{"formula": "Sr8Mn15AgSb16", "sg": "Cm", "xc": "ML-r2SCAN+rVV10", "reflectivity (633 nm) [%]": 38.8}
{"formula": "Hf3RhC", "sg": "Imma", "xc": "ML-r2SCAN", "reflectivity (633 nm) [%]": 46.7}
{"formula": "Mg4InSn", "sg": "P4/mmm", "xc": "ML-r2SCAN", "reflectivity (633 nm) [%]": 45.0}
{"formula": "YCrFeN", "sg": "P4/nmm", "xc": "ML-r2SCAN", "reflectivity (633 nm) [%]": 46.8}
{"formula": "ErNb6Ge6", "sg": "P6/mmm", "xc": "ML-r2SCAN", "reflectivity (633 nm) [%]": 52.0}
{"formula": "Y4GeAs2S", "sg": "P2/m", "xc": "ML-r2SCAN", "reflectivity (633 nm) [%]": 34.2}
{"formula": "LaY4Hf2FeRh2", "sg": "Imm2", "xc": "ML-r2SCAN+rVV10", "reflectivity (633 nm) [%]": 53.3}
{"formula": "Ti3Ag2Pt", "sg": "P4/mmm", "xc": "ML-r2SCAN", "reflectivity (633 nm) [%]": 55.2}
{"formula": "Ca8Zr2Ni", "sg": "C2/m", "xc": "ML-r2SCAN", "reflectivity (633 nm) [%]": 60.5}
{"formula": "SbNi2Se3", "sg": "C2/m", "xc": "ML-r2SCAN+rVV10", "reflectivity (633 nm) [%]": 54.7}
{"formula": "La6SrHg5", "sg": "Immm", "xc": "ML-r2SCAN", "reflectivity (633 nm) [%]": 62.2}
{"formula": "Ba2AlZnSi4", "sg": "P4/mmm", "xc": "ML-r2SCAN", "reflectivity (633 nm) [%]": 47.8}
{"formula": "HoHfMg5Al3In4", "sg": "P4/mmm", "xc": "ML-r2SCAN", "reflectivity (633 nm) [%]": 67.0}
{"formula": "UGa2FeRu2Au2C4", "sg": "Pmm2", "xc": "ML-r2SCAN", "reflectivity (633 nm) [%]": 52.6}
{"formula": "Y3In3Ni7IrPt7", "sg": "P31m", "xc": "ML-r2SCAN", "reflectivity (633 nm) [%]": 60.6}
{"formula": "AmCr3Sb2S9", "sg": "C2/m", "xc": "ML-r2SCAN+rVV10", "reflectivity (633 nm) [%]": 31.8}